* glassy As45Se55: an ML model of a learned potential mass density 4.2 g/cm3